Surrogate-model predictions

Q: What does estimated r²SCAN+rVV10 give for Tc (10$\bar{1}$0) [P6$_3$/mmc] on Ti$_6$Ge$_5$ (011) [Ibam]?
A: The work of separation is 4.28 J m⁻².

Q: What does estimated r²SCAN+rVV10 give for Fm-3m YB12(110) on P-4m2 Si3Ge(110) [diamond structure (100)] (remark: this method failed a lab check: work of separation)?
A: The work of separation is 2.45 J m⁻².

Task: estimate the estimated r²SCAN+rVV10 result for NdTe (100) [Fm$\bar{3}$m] on BiSe$_2$ (100) [C2/m] (remark: this method failed a lab check: work of separation).
Answer: work of separation 1.18 J m⁻²

Q: What does estimated r²SCAN+rVV10 give for W$_5$Si$_3$ (110) [I4/mcm] on LaZn$_5$ (11$\bar{2}$1) [P6/mmm]?
A: The work of separation is 3.11 J m⁻².

Q: What does estimated r²SCAN+rVV10 give for F-43m GaP(110) on Fm-3m BaF2(110)?
A: The work of separation is 0.4 J m⁻².

Task: estimate the estimated r²SCAN+rVV10 result for PtSn$_2$ (111) [Fm$\bar{3}$m] on PrH$_2$ (111) [Fm$\bar{3}$m].
Answer: work of separation 1.26 J m⁻²

Q: What does estimated r²SCAN+rVV10 give for Fm-3m SrCl2(111) on Pnma BaCu2Se2(001)?
A: The work of separation is 0.47 J m⁻².

Task: estimate the estimated r²SCAN+rVV10 result for Hf$_2$Ge (112) [I4/mcm] on Cu$_3$Al (100) [Pmmn].
Answer: work of separation 3.12 J m⁻²

Q: What does estimated r²SCAN+rVV10 give for LaSn$_3$ (111) [Pm$\bar{3}$m] on BaMoO$_4$ (101) [I4$_1$/a] (remark: this method failed a lab check: work of separation)?
A: The work of separation is 0.58 J m⁻².

Q: What does estimated r²SCAN+rVV10 give for Co$_2$B (211) [I4/mcm] on CdSnP$_2$ (101) [I$\bar{4}$2d] (remark: this method failed a lab check: work of separation)?
A: The work of separation is 2.25 J m⁻².

Q: What does estimated r²SCAN+rVV10 give for Pm-3m YZn(100) on Pm-3n Mo3Ge(100)?
A: The work of separation is 3.84 J m⁻².

Q: What does estimated r²SCAN+rVV10 give for YGa$_2$ (0001) [P6/mmm] on ThRh$_3$ (110) [Pm$\bar{3}$m]?
A: The work of separation is 4.12 J m⁻².